Machine-learning estimates, not calculations

With ML-hybrid DFT (HSE06), we obtain for diffusion of the Re_Si-V_Si complex in 4H-SiC (charge state +1) a migration barrier of 5.86 eV.
Calculations on a defect pair of the lithium interstitial and the nitrogen interstitial in monoclinic HfO₂ (P2₁/c) with ML-predicted hybrid DFT (HSE06) yield a complex binding energy ((Liᵢ-Nᵢ)× formed from Liᵢ• + Nᵢ′, energy cost of separating the pair) of 0.64 eV.
With ML-estimated hybrid DFT (HSE06), we obtain for a defect pair of a magnesium-for-silicon substitution and a zinc-for-silicon substitution in hafnon (HfSiO₄) (remark: shallow levels aren't counted) a transition level ε(2−/3−) measured from the VBM of 2.26 eV.
With ML-estimated hybrid DFT (HSE06), we obtain for a defect pair of an aluminum-for-zirconium substitution and a tin-for-zirconium substitution in monoclinic ZrO₂ (P2₁/c) a complex binding energy ((Al_Zr-Sn_Zr)′′′ formed from Al_Zr′ + Sn_Zr′′, energy cost of separating the pair) of 0.13 eV.
Calculations on Ga on Y's site next to La on Y's site in cubic Y2O3 (Ia-3) with estimated hybrid DFT (HSE06) yield a complex binding energy ((Ga_Y-La_Y)× formed from Ga_Y× + La_Y×, energy cost of separating the pair) of 0.25 eV.
With estimated hybrid DFT (HSE06), we obtain for a defect pair of a phosphorus-for-nitrogen substitution and the oxygen interstitial in hexagonal GaN a complex binding energy ((P_N-Oᵢ)•••• formed from P_N• + Oᵢ• + 2 h⁺, energy cost of separating the pair) of 2.28 eV.
Calculations on a defect pair of a carbon-for-boron substitution and a gallium-for-boron substitution in zinc-blende BAs with estimated hybrid DFT (HSE06) yield a complex binding energy (neutral defects, energy cost of separating the pair) of 0.15 eV.
With ML-hybrid DFT (HSE06), we obtain for a defect pair of a niobium-for-titanium substitution and a tin-for-titanium substitution in rutile TiO₂ a complex binding energy (neutral defects, energy cost of separating the pair) of -0.07 eV.
With ML-estimated hybrid DFT (HSE06), we obtain for a defect pair of a sulfur-for-oxygen substitution and the manganese interstitial in A-type La₂O₃ (remark: shallow levels aren't counted) a transition level ε(6+/5+) measured from the VBM of 1.05 eV.
With ML-estimated hybrid DFT (HSE06), we obtain for Na on Si's site next to Si on N's site in β-Si3N4 (P63/m) a complex binding energy ((Na_Si-Si_N)••• formed from Na_Si• + Si_N••, energy cost of separating the pair) of 7.59 eV.
Calculations on Ga on Si's site next to Y on Si's site in α-quartz SiO2 (P3221) with ML-predicted hybrid DFT (HSE06) (remark: shallow levels aren't counted) yield a transition level ε(0/−) measured down from the CBM of 5.82 eV.
With estimated hybrid DFT (HSE06), we obtain for a defect pair of a calcium-for-gallium substitution and the copper interstitial in monoclinic Ga₂O₃ a complex binding energy ((Ca_Ga-Cuᵢ)• formed from Ca_Ga′ + Cuᵢ••, energy cost of separating the pair) of 1 eV.
Calculations on diffusion of the Fe_Ni-V_Ni complex in fluorite-type NiSi₂ with ML-estimated DFT (r2SCAN) yield a migration barrier of 3.91 eV.
With ML-hybrid DFT (HSE06), we obtain for Si on Hf's site next to interstitial C in HfZrO4 (Pc) (an ordered alloy) a complex binding energy ((Si_Hf-Cᵢ)•••• formed from Si_Hf× + Cᵢ••••, energy cost of separating the pair) of 2.2 eV.
With ML-DFT (r2SCAN), we obtain for diffusion of the Ni_Al-V_Al complex in fcc Al a migration barrier of 0.87 eV.
With estimated hybrid DFT (HSE06), we obtain for a defect pair of a cadmium-for-magnesium substitution and the cobalt interstitial in periclase (MgO) a complex binding energy (neutral defects, energy cost of separating the pair) of 0.35 eV.
Calculations on Siᵢ migration in corundum Al₂O₃ (charge state -2) with estimated DFT (r2SCAN) yield a migration barrier of 1.78 eV.
With surrogate hybrid DFT (HSE06), we obtain for a defect pair of a missing oxygen atom and a native zinc interstitial in wurtzite ZnO a complex binding energy (Fermi energy at the conduction band edge, energy cost of separating the pair) of 0.85 eV.
With ML-estimated hybrid DFT (HSE06), we obtain for a defect pair of an iodine-for-arsenic substitution and a missing arsenic atom in zinc-blende GaAs a complex binding energy ((I_As-V_As)• formed from I_As•• + V_As′, energy cost of separating the pair) of 1.05 eV.
With ML-estimated hybrid DFT (HSE06), we obtain for a defect pair of a selenium-for-sulfur substitution and a zinc-for-tungsten substitution in 2H-WS₂ (remark: shallow levels aren't counted) a transition level ε(0/−) measured from the VBM of 0.34 eV.
Calculations on a defect pair of an iron-for-aluminum substitution and the sodium interstitial in wurtzite AlN with surrogate hybrid DFT (HSE06) yield a complex binding energy (Fermi energy at the valence band edge, energy cost of separating the pair) of -0.25 eV.
With ML-hybrid DFT (HSE06), we obtain for a defect pair of a potassium-for-boron substitution and a silicon-for-boron substitution in h-BN (P6₃/mmc) a complex binding energy (Fermi energy at the conduction band edge, energy cost of separating the pair) of -0.02 eV.
With surrogate hybrid DFT (HSE06), we obtain for a defect pair of substitutional antimony and the lithium interstitial in c-Si (remark: shallow levels aren't counted) a transition level ε(2+/0) measured from the VBM of 0.99 eV.
Calculations on a defect pair of the iron interstitial and a native oxygen interstitial in cuprite (Cu₂O) with ML-predicted hybrid DFT (HSE06) (remark: shallow levels aren't counted) yield a transition level ε(0/−) measured from the VBM of 1.99 eV.